Estimates for ideal, clean interfaces

{"formula": "cubic SmRh(100)/tetragonal Nb₅Ge₃(110)", "xc": "ML-r²SCAN+rVV10", "work of separation [J/m²]": 4.46}
{"formula": "rhombohedral Bi₃Se₄(0001)/rhombohedral PdCoO₂(011̄5)", "xc": "ML-r²SCAN+rVV10", "work of separation [J/m²]": 1.68}
{"formula": "hexagonal CrSb(101̄0)/orthorhombic HfSi₂(021)", "xc": "ML-r²SCAN+rVV10", "work of separation [J/m²]": 1.98}
{"formula": "cubic Ir₃Ge₇(110)/tetragonal Cu₂HgSiTe₄(110)", "xc": "ML-r²SCAN+rVV10", "remark": "this method failed a lab check: work of separation", "work of separation [J/m²]": 1.3}
{"formula": "orthorhombic RbO(013)/cubic LiH(100)", "xc": "ML-r²SCAN+rVV10", "work of separation [J/m²]": 0.17}
{"formula": "orthorhombic PtGe₂(010)/rhombohedral Al₂O₃(0001)", "xc": "ML-r²SCAN+rVV10", "remark": "this method failed a lab check: work of separation", "work of separation [J/m²]": 0.73}
{"formula": "rhombohedral ZnPdF₆(0001)/hexagonal BaAgSb(0001)", "xc": "ML-r²SCAN+rVV10", "work of separation [J/m²]": 2.36}
{"formula": "P42/mnm CrO2(110) on P-3m1 Li2CeP2(0001)", "xc": "ML-r²SCAN+rVV10", "remark": "this method failed a lab check: work of separation", "work of separation [J/m²]": 1.28}
{"formula": "Rh(001) coating on layered boron nitride-type BN(0001)", "xc": "ML-r²SCAN+rVV10", "remark": "this method failed its lab check", "work of separation [J/m²]": 0.69}
{"formula": "P6/mmm HfB2(0001) on P-62m Pd2Si(11-21)", "xc": "ML-r²SCAN+rVV10", "work of separation [J/m²]": 4.31}
{"formula": "tetragonal Zr₅Te₄(110)/trigonal Co₂AlSi₂(112̄0)", "xc": "ML-r²SCAN+rVV10", "work of separation [J/m²]": 1.38}
{"formula": "orthorhombic Ba₃P₄(010)/trigonal SrZn₂P₂(101̄1)", "xc": "ML-r²SCAN+rVV10", "work of separation [J/m²]": 0.69}